Neural-network predictions for possibly hypothetical materials (not simulated directly):

K₆BaTe₃Se (P3m1, trigonal) | ML-r²SCAN+rVV10 (remark: without LO-TO splitting) | highest zone-center phonon: 146 cm⁻¹
B₂S₃ (boron sulfide) (R3, rhombohedral) | ML-r²SCANh (remark: without LO-TO splitting) | highest zone-center phonon: 1015 cm⁻¹
Cd₂Zn₃Se₃S₂ (Cmc2₁, orthorhombic) | ML-r²SCANh (remark: without LO-TO splitting) | highest zone-center phonon: 309 cm⁻¹
AgAlSi₂P₄ (I4̄, tetragonal) | ML-r²SCANh (remark: without LO-TO splitting) | highest zone-center phonon: 508 cm⁻¹